Approximate values: calculated results with some random noise added.

If approximate r²SCAN+rVV10 is used for cubic KHgF3(110) covered by t-HfO2(100), the resulting W_sep is 1.88 J m-2.
In this work, the energy of segregation from the bulk for a-Ti0.33(Si,Ge)0.67/Si0.5Ge0.5 contact sample #1 with Sb_Ge at film site #3 (2 Ti + 3 Ge coordination) at the approximate r²SCAN (VASP, relaxed) level is -1.1 eV.
Q: What is the approximate r²SCAN+rVV10 with HSE06 band edges CBM of Bi2Se3 relative to PbI2 for Bi2Se3 on PbI2? A: about -1.0 eV.
This section concerns a Ru3Tc electrode on a-ZrO2 (remark: a learned potential made the glass), whose ideal work of separation with unrelaxed surfaces in approximate r²SCAN is 2.06 J m-2.
We report the approximate HSE (−1/−2) CTL above the VBM for Be replacing B adjacent to Be replacing B in BN (F-43m, #216) as 1.4 eV.
Note that the approximate HSE06 + SOC CBM of In0.875Ga0.125As0.1875P0.8125 relative to InP for InP/In0.875Ga0.125As0.1875P0.8125, (001) orientation, at the in-plane lattice constant of InP is 0.11 eV.
According to approximate r²SCAN, the 3D migration barrier for Vac_Ni-mediated Zn_Ni diffusion in NiSi2 (Fm-3m, #225, fluorite-type) (remark: In r2SCAN the search met a form with two or more host atoms on other elements' sites, 3.2 eV under the path's top) equals 3.4 eV.
What does approximate r²SCAN give for the barrier to migration in the [0 1 0] direction of migration of the vanadium interstitial in Al2O3 (C2/m, #12, θ-phase, doubly positive, unpaired electrons: 3) (remark: r2SCAN's barrier changed by +0.36 eV from the smaller supercell to the larger, so it may not be converged in the cell's size; By the program's test, r2SCAN's top is a crossing of two electronic states, and not a smooth saddle)? 0.55 eV.
This section concerns migration of the Zn interstitial in YF3 (Pnma, #62, orthorhombic, net charge 0), whose barrier to migration in the [0 1 0] direction in approximate HSE is 0.2 eV.
